Learned estimates of DFT results for possibly hypothetical materials (not calculations):

- Sr-terminated SrZrO3(010) (orthorhombic perovskite structure) with a Tl(0001) overlayer: ML-r²SCAN+rVV10 (remark: this method failed a lab check) work of separation 0.56 J/m²
- MoO3(100) (molybdite structure) with a Pt(001) overlayer: ML-r²SCAN+rVV10 (remark: this method failed a lab check) work of separation 0.69 J/m²
- Ti-terminated TiB2(0001) (aluminium diboride structure) with a RuAl(110) overlayer: ML-r²SCAN+rVV10 (remark: this method failed a lab check) work of separation 5.25 J/m²
- ScN(001) (rock salt structure) with a La(111) overlayer: ML-r²SCAN+rVV10 (remark: this method failed a lab check) work of separation 1.46 J/m²
- BaO-terminated BaTiO3(001) (cubic perovskite structure) with a NiAl(110) overlayer: ML-r²SCAN+rVV10 (remark: this method failed a lab check) work of separation 0.82 J/m²
- KTaO3(110) (cubic perovskite structure) with a Nb(110) overlayer: ML-r²SCAN+rVV10 (remark: this method failed a lab check) work of separation 1.88 J/m²
- NbC(110) (rock salt structure) with an Ir(111) overlayer: ML-r²SCAN+rVV10 (remark: this method failed a lab check) work of separation 4.90 J/m²
- Ti5Si3(10−10) (Mn5Si3 structure) with a Ta(110) overlayer: ML-r²SCAN+rVV10 (remark: this method failed a lab check) work of separation 4.51 J/m²
- LaAlO3(11−20) (rhombohedral perovskite structure) with a Bi(0001) overlayer: ML-r²SCAN+rVV10 (remark: this method failed a lab check) work of separation 0.39 J/m²
- Al-terminated Ti2AlN(0001) (211 MAX structure) with an Au(111) overlayer: ML-r²SCAN+rVV10 (remark: this method failed a lab check) work of separation 3.09 J/m²
- Mo-terminated MoC(0001) (tungsten carbide structure) with a Ni(111) overlayer: ML-r²SCAN+rVV10 (remark: this method failed a lab check) work of separation 5.02 J/m²
- Pd(001) on TiO2-ended BaTiO3(001) (cubic perovskite structure): ML-r²SCAN+rVV10 (remark: this method failed a lab check) work of separation 1.60 J/m²